According to ML-r²SCAN, YFeMg (Pnma) has a ρ·λ of 27.1 ×10⁻¹⁶ Ω m².
According to ML-r²SCAN, Zr$_2$TlC (R-3m) has a cohesive energy of the solid of 6.05 eV per atom.
At the ML-r²SCAN level, Sr$_4$GaP (C2/c) shows a lowest principal unscreened plasma frequency of 0.96 eV.
At the ML-r2SCANh level, Be16NbSb16P16IrCl14 (P-1) shows a ρ of 3.85 g/cm3.